# Surrogate-model predictions (not calculations)

[ML-r2SCAN meta-GGA] CaSe₂O₅ (Pbcn), T/K = 300: κ_lat without phonon-isotope scattering = 1.14 W/(m K)
[ML-HSE06 on a learned potential's paths] GaAlSb2 (P-4m2), Al migration by the vacancy mechanism, charge: 3, path: the easiest: migration energy ΔEm = 1.79 eV
[ML-r2SCAN with HSE06 band edges] Pt₇Cu/Ga₂AsP(001) interface (remark: this method failed a lab check): n-type SBH = 1.12 eV
[ML-r2SCAN+rVV10 with HSE06 band edges] fluorite-type DyH₂(111)/cubic SrCl₂(111) contact (remark: this method failed a lab check; 4f levels left out): n-type SBH = 1.25 eV